Compound & Space group & Method & n∞ \\
\hline
KNa2Cd2H7 & I4/mmm & ML-r²SCAN shifted to the HSE06 gap & 1.84 \\
PbWF6 & R-3 & ML-r²SCAN+U shifted to the HSE06 gap & 1.67 \\
triclinic Na₂Li₂CaN₂ & P1̄, #2 & ML-r²SCAN shifted to the HSE06 gap & 2.19 \\
trigonal KCdPuCl₆ & P3̄1c, #163 & ML-r²SCAN+U+rVV10 shifted to the HSE06 gap & 1.65 \\
Mg6MnO8 & Fm-3m & ML-r²SCAN+U shifted to the HSE06 gap & 1.83 \\
monoclinic Al₄Ga₈Te₆Pb₃O₁₂ & Cc, #9 & ML-r²SCAN shifted to the HSE06 gap & 2.56 \\
monoclinic Ge₁₃H₁₀Ta₂Te₆ & Cc, #9 & ML-r²SCAN+rVV10 shifted to the HSE06 gap & 3.35 \\
monoclinic K₂NpPuSe₄ & P2/m, #10 & ML-r²SCAN+rVV10 shifted to the HSE06 gap & 2.43 \\
monoclinic LaNbF₇ & P2₁/c, #14 & ML-r²SCAN+rVV10 shifted to the HSE06 gap & 1.576 \\
orthorhombic Li₂CoH₅ & Cmcm, #63 & ML-r²SCAN shifted to the HSE06 gap & 2.01 \\
Y6MnSi2Se14 & Cc & ML-r²SCAN shifted to the HSE06 gap & 2.69 \\
Sr2GeS4 & P21/m & ML-r²SCAN+rVV10 shifted to the HSE06 gap & 2.19 \\
monoclinic CdAtBr & P2₁/m, #11 & ML-r²SCAN+U+rVV10 shifted to the HSE06 gap & 2.23 \\
trigonal Mg₂SnBr₆ & P3̄1m, #162 & ML-r²SCAN+rVV10 shifted to the HSE06 gap & 2.04 \\
CuTiCoSi & F-43m & ML-r²SCAN shifted to the HSE06 gap & 4.74 \\
trigonal RbCs₂Br₃ & P3̄m1, #164 & ML-r²SCAN+rVV10 shifted to the HSE06 gap & 1.61 \\
triclinic USe₂O₉ & P1̄, #2 & ML-r²SCAN shifted to the HSE06 gap + SOC & 1.77 \\
trigonal RbPbBiCl₆ & P312, #149 & ML-r²SCAN shifted to the HSE06 gap + SOC & 1.88 \\
triclinic C₂₄H₃₀Gd₂O₁₈P₆ & P1̄, #2 & ML-r²SCAN+rVV10 shifted to the HSE06 gap & 1.68 \\
monoclinic KV₂S₆ & P2/c, #13 & ML-r²SCAN+rVV10 shifted to the HSE06 gap & 2.87 \\
rhombohedral Bi₃Fe₂Sb₃O₁₄ & R3̄m, #166 & ML-r²SCAN+U shifted to the HSE06 gap & 2.20 \\
monoclinic C₁₄H₈FeN₈ & Cc, #9 & ML-r²SCAN+rVV10 shifted to the HSE06 gap & 1.85 \\
orthorhombic Ba₂CdCo₂O₆ & Pbcm, #57 & ML-r²SCAN+U shifted to the HSE06 gap & 2.10 \\
triclinic ZrSnF₆ & P1̄, #2 & ML-r²SCAN shifted to the HSE06 gap & 1.66 \\
Li4Cr5F30 & P-1 & ML-r²SCAN+U shifted to the HSE06 gap & 1.77 \\
tetragonal ordered Sc₀.₇₅In₀.₂₅N & I4₁md, #109 & ML-r²SCAN shifted to the HSE06 gap & 2.82 \\
orthorhombic Y₂TeSe₂ & Immm, #71 & ML-r²SCAN+rVV10 shifted to the HSE06 gap & 2.59 \\
K2NiF4-type K₂FeF₄ & - & ML-r²SCAN+U shifted to the HSE06 gap & 1.444 \\
monoclinic Ca₄PBr₅ & C2/m, #12 & ML-r²SCAN+rVV10 shifted to the HSE06 gap & 1.95 \\
tetragonal AcFe₂AmO₆ & P4₂/ncm, #138 & ML-r²SCAN shifted to the HSE06 gap & 2.24 \\
monoclinic Ce₂(O₂)Cl₂ & C2/m, #12 & ML-r²SCAN+rVV10 shifted to the HSE06 gap & 1.88 \\
triclinic O₁₆H₂₆N₂S₂ & P1̄, #2 & ML-r²SCAN+rVV10 shifted to the HSE06 gap & 1.486 \\